Estimates, from a fitted model

Columns: ML-estimated direct gap [electronvolts]; ML-estimated bandgap [eV]; ML-estimated linear thermal expansion coefficient [×10⁻⁶ K⁻¹]; ML-estimated atomic volume [Å³]; ML-estimated highest phonon frequency [cm⁻¹]
BeCl3Cs, 7.62, 7.78, 36.8, 29.1, 612
nickel neodymium tungsten oxide Ni0.41Nd0.59WO4, 3.51, 2.97, 8.6, 12.33, 895
GaBr0.6Cl0.4O, 4.89, 4.39, 16.2, 20.2, 816
Ba3Si(InSe4)2, 2.56, 2.41, 13.1, 29.7, 437
cerium erbium zirconium sulfide Ce3Er3ZrS11, 1.25, 1.22, 12.1, 22.5, 350
TaFe6NO10, 1.73, 1.68, 8.9, 10.98, 892
dysprosium manganese copper selenide DyMnCuSe3 (#62), 1.66, 1.62, 11.3, 22.5, 221
thallium iodide Tl4I7, 2.22, 2.16, 37.9, 40.4, 113
Ca0.5Sr0.5Zr0.995Mn0.005O3, 5.30, 5.11, 8.9, 13.25, 785
YbNa2CrCoO5, 2.03, 2.18, 11.8, 11.45, 633
SrTbAgS3 (Cmcm), 2.87, 2.60, 14.0, 23.0, 274
Cs2AgBiBr4.22I1.78, 2.39, 2.17, 25.7, 38.3, 173
dipotassium diselenide, 2.24, 1.70, 32.3, 35.3, 248